ML-r²SCAN+rVV10 gives PuSi3 (P-4m2) a bulk modulus under hydrostatic loading of 92 GPa.
ML-DFT (r2SCAN) predicts that Hf4V3Fe3C8 (#12) has a DOS at E_F with SOC of 0.340 per eV per atom.